Properties predicted by machine learning for materials that may not exist

| formula | functional | remark | metal gate effective work function [eV] |
|---|---|---|---|
| crystalline WLu/amorphous alumina stack, with 2 interfacial O atoms per nm² | ML-r²SCAN | a learned potential made the glass; this method failed a lab check | 3.46 |
| BaCr/amorphous hafnium oxide stack, with 2 interfacial O atoms per nm² | ML-r²SCAN | a learned potential made the glass; this method failed a lab check | 3.31 |
| Cu₃Ga/amorphous hafnium oxide stack, with 4.5 interfacial O atoms per nm² | ML-r²SCAN | a learned potential made the glass; this method failed a lab check | 4.90 |
| Ti₃Ir/amorphous hafnium oxide stack, with 7 interfacial O atoms per nm² | ML-r²SCAN | a learned potential made the glass; this method failed a lab check | 3.66 |
| Ca3Au on amorphous HfO2 with 4.5 O/nm² between them | ML-r²SCAN | a learned potential made the glass; this method failed a lab check | 3.41 |
| crystalline HfTiN₂/amorphous alumina stack, with 4.5 interfacial O atoms per nm² | ML-r²SCAN | a learned potential made the glass; this method failed a lab check | 4.87 |
| largely disordered Y₃Rh/amorphous zirconia stack, with 2 interfacial O atoms per nm² | ML-r²SCAN | a learned potential made the glass; this method failed a lab check | 3.47 |
| crystalline iridium/amorphous hafnium silicate stack | ML-r²SCAN | a learned potential made the glass; this method failed a lab check | 5.41 |
| NbSi/amorphous silica stack | ML-r²SCAN | a learned potential made the glass; this method failed a lab check | 4.23 |
| largely disordered AlCd on amorphous HfO2 | ML-r²SCAN | a learned potential made the glass; this method failed a lab check | 3.50 |
| CdPt on amorphous Al2O3 | ML-r²SCAN | a learned potential made the glass; this method failed a lab check | 4.37 |
| crystalline AgIr/amorphous hafnium oxide stack | ML-r²SCAN | a learned potential made the glass; this method failed a lab check | 4.64 |
| crystalline molybdenum monocarbide/amorphous zirconia stack | ML-r²SCAN | a learned potential made the glass; this method failed a lab check | 4.04 |
| largely disordered BeW on amorphous Al2O3 | ML-r²SCAN | a learned potential made the glass; this method failed a lab check | 4.13 |
| MoTa on amorphous HfO2 with 4.5 O/nm² between them | ML-r²SCAN | a learned potential made the glass; this method failed a lab check | 4.09 |
| Zn₃Sb/amorphous hafnium oxide stack, with 7 interfacial O atoms per nm² | ML-r²SCAN | a learned potential made the glass; this method failed a lab check | 4.55 |
| Zr3Lu on amorphous SiO2 | ML-r²SCAN | a learned potential made the glass; this method failed a lab check | 3.47 |
| Co₃Rh/amorphous hafnium oxide stack | ML-r²SCAN | a learned potential made the glass; this method failed a lab check | 4.42 |
| Os3Pt on amorphous Al2O3 | ML-r²SCAN | a learned potential made the glass; this method failed a lab check | 4.88 |
| hafnium/amorphous hafnium silicate stack, with 4.5 interfacial O atoms per nm² | ML-r²SCAN | a learned potential made the glass; this method failed a lab check | 3.88 |
| AgIr/amorphous hafnium oxide stack, with 7 interfacial O atoms per nm² | ML-r²SCAN | a learned potential made the glass; this method failed a lab check | 5.70 |
| crystalline Nb₃Re/amorphous hafnium silicate stack, with 7 interfacial O atoms per nm² | ML-r²SCAN | a learned potential made the glass; this method failed a lab check | 4.48 |
| AuIr/amorphous alumina stack, with 7 interfacial O atoms per nm² | ML-r²SCAN | a learned potential made the glass; this method failed a lab check | 6.43 |
| crystalline Au₃Pt/amorphous alumina stack | ML-r²SCAN | a learned potential made the glass; this method failed a lab check | 5.45 |